These calculated values have been blurred a little, so none is exact.

The 3D migration energy barrier Em obtained with approximate HSE06 hybrid DFT for interstitial antimony diffusion in diamond-cubic carbon (q = 0, unpaired electrons: 1) is 5.46 eV.
We report the approximate HSE06 hybrid DFT metastable transition level ε(2-/-) measured down from the CBM for a vacant tin site (Va_{Sn}) in rutile stannic oxide (remark: the host may rearrange around v_Sn(-1); v_Sn can rearrange into a lower defect) as about 0.8 eV.
The value we adopt for the approximate dielectric-dependent hybrid + SOC Ev(BiScO3) - Ev(SrSnO3) of the junction between bismuth scandate and strontium stannate, pseudomorphic on BiScO3(001) is 1.44 eV.
The lowest calculated energy vs. the NN pair (charge -1, separation 4.52 Å) that approximate r2SCAN meta-GGA assigns to N on Si's site next to Zn on Si's site in diamond cubic Si (Fd-3m) is about 1.53 eV.
Modelling the Cu Σ11(113) grain boundary with S at interstitial site 2 and O substituted at the tight site (2-fold supercell) with approximate HSE06 (Ansatz, on a learned potential's structure, coarse mesh), one finds that the mean segregation energy ΔE_seg per point defect is -0.4 eV.
Approximate r2SCAN meta-GGA puts the dopant energy at the interface relative to that in bulk In0.5Ga0.5As for F as an interstitial at the interface of In0.5Ga0.5As on InP(001) (0.72×10¹⁴ per cm²) at about -0.23 eV.
Method: approximate HSE06 hybrid DFT; property: complex binding energy for neutral defects (energy released on pairing); structure: the vacancy–vacancy complex (Va_{O}–Va_{O}) in anatase titania; value: about -0.67 eV.
Approximate HSE06 hybrid DFT puts the energy of transfer from bulk Si0.25Ge0.75 to bulk germanium for the Ge/Si0.25Ge0.75(001) heterojunction with an interfacial Ge or Si atom replaced by Sb (1.59×10¹⁴ cm⁻²) (remark: the alloy is an ordered stand-in) at 0.1 eV.
With approximate r2SCAN (VASP, unrelaxed, k points: 2), the shift in the Schottky barrier for electrons for In for Si in plane 1 (site 1, with 3 Ti, 2 Ge and 1 Si as neighbours) at a contact of amorphous Ti0.62(Si,Ge)0.38 on Si0.5Ge0.5, sample 3 is -0.12 eV.
